Machine-learning estimates, not calculations

We ran estimated HSE06 on a complex of copper replacing a zirconium atom and an O_i interstitial in Hf0.5Zr0.5O2 in hafnia's polar orthorhombic form, with Hf and Zr in alternate (001) planes (remark: shallow levels aren't counted) and found that its location of ε(0/-1) above the valence band edge is 1.33 eV. When an extra Cu atom between lattice sites next to Se on the S sublattice in 2H-MoS2 is calculated with surrogate HSE06 (remark: shallow levels aren't counted), the +1/0 level relative to the VBM is 1.18 eV. When a complex of Ag on the Al site and an extra, interstitial K atom in sapphire (Al2O3) is calculated with estimated HSE06 (remark: shallow levels aren't counted), the transition level above valence band (+2/+1) is 0.1 eV. When the Cu_Si-Cu_Si pair in orthorhombic Si2N2O is calculated with surrogate HSE06 (remark: shallow levels aren't counted), the transition level above valence band (-3/-4) is 3.33 eV. We ran ML-predicted HSE06 on Te substituting for N and the Ti_Si substitutional defect on neighbouring sites in β-Si3N4 (remark: shallow levels aren't counted) and found that its energy of the 0/-1 transition above the valence band top is 4.42 eV. We ran surrogate HSE06 on Li on Si's site next to a vacancy of O in α-quartz SiO2 (remark: shallow levels aren't counted) and found that its E(+2/+1) − E_VBM is 0.13 eV. We ran ML-HSE06 on the Si_W-Ni_i pair in bulk 2H-WS2 (remark: shallow levels aren't counted) and found that its ε(0/-1) referenced to the valence band edge is 0.56 eV. We ran surrogate HSE06 on Na on the B sublattice in the first coordination shell of the Mn_i defect in bulk hexagonal BN (remark: shallow levels aren't counted) and found that its E(0/-1) − E_VBM is 2.81 eV. When Bi on C's site next to O on C's site in diamond is calculated with surrogate HSE06 (remark: shallow levels aren't counted), the position of the +1/0 level above the VBM is 2.57 eV. We ran surrogate HSE06 on O substituting for C directly beside a single Te atom replacing C in 4H-SiC [P63mc] (remark: shallow levels aren't counted) and found that its ε(+4/+2) referenced to the valence band edge is 0.78 eV. We ran surrogate HSE06 on the nitrogen vacancy beside iron substituting for aluminum in wurtzite AlN [P63mc] (remark: shallow levels aren't counted) and found that its thermodynamic -1/-2 level above the valence band is 5.07 eV. We ran ML-estimated HSE06 on Si on Ga's site next to interstitial C in wurtzite GaN [P63mc] (remark: shallow levels aren't counted) and found that its transition level above valence band (+2/+1) is 1.18 eV. We ran ML-predicted HSE06 on a Li_i interstitial beside interstitial H in monoclinic HfO2 (remark: shallow levels aren't counted) and found that its transition level above valence band (+2/0) is 3.71 eV. We ran surrogate HSE06 on As on O's site next to Ti on Ga's site in β-Ga2O3 (remark: shallow levels aren't counted) and found that its thermodynamic +4/+2 level above the valence band is 1.36 eV. When interstitial Li next to interstitial Mn in silicon is calculated with ML-predicted HSE06 (remark: shallow levels aren't counted), the +2/+1 level relative to the VBM is 0.62 eV. When the first-neighbour pair formed by W substituting for Ge and Li at a site normally held by Ge in quartz-type GeO2 is calculated with estimated HSE06 (remark: shallow levels aren't counted), the 0/-1 thermodynamic level (from VBM) is 2.57 eV. We ran surrogate HSE06 on a nearest-neighbor pair of substitutional zinc on the lanthanum sublattice and a molybdenum atom occupying an aluminum site in rhombohedral LaAlO3 (remark: shallow levels aren't counted) and found that its thermodynamic charge transition level (+2/+1) from the valence band is 2.54 eV. We ran estimated HSE06 on Cl on the O sublattice with Mg at a site normally held by Sc as its nearest neighbour in bixbyite Sc2O3 (remark: shallow levels aren't counted) and found that its +3/+2 level, VBM-referenced is 0.14 eV. When Y substituting for Mg adjacent to Ga at a site normally held by Mg in MgO [Fm-3m] is calculated with estimated HSE06 (remark: shallow levels aren't counted), the +2/0 level relative to the VBM is 5.13 eV. We ran ML-estimated HSE06 on Mo on Zn's site next to Re on Zn's site in zinc-blende ZnS (remark: shallow levels aren't counted) and found that its ε(0/-1) − E_V is 2.91 eV. When a complex of a single Se atom replacing P and the Cl interstitial at nearest-neighbour separation in zinc-blende InP is calculated with surrogate HSE06 (remark: shallow levels aren't counted), the transition level above valence band (+2/0) is 0.47 eV. When a complex of the vanadium interstitial and tungsten on the zirconium site in baddeleyite (zirconium(IV) oxide) is calculated with ML-estimated HSE06 (remark: shallow levels aren't counted), the (-/2-) defect level above the top of the valence band is 4.91 eV. We ran ML-estimated HSE06 on Re substituting for In directly beside B on the Zn sublattice in InGaZnO4 [P2/m] (an ordered alloy) (remark: shallow levels aren't counted) and found that its location of ε(+3/+2) above the valence band edge is 2 eV. When Hf on Sn's site next to Sc on Sn's site in alpha-SnO is calculated with estimated HSE06 (remark: shallow levels aren't counted), the thermodynamic +1/-1 level above the valence band is 0.27 eV.